SrMg2Zn2Si2 (R-3m, #166) was studied in ML-DFT-r2SCAN, where its ε2^inter(1.25 eV) equals 16.8.

YBa2Si2Ta (P4/mmm, #123) was studied in ML-DFT-r2SCAN, where its T_Debye equals 213 K.

AgAlSeTe (I212121, #24) was studied in ML-DFT-r2SCAN, where its phonon free energy at 100 K equals 20.1 meV/atom.

Within ML-r2SCAN+rVV10, BaCaY4S8 (R3m, #160) is found to have a mh* (ab plane) of 2.19 m0.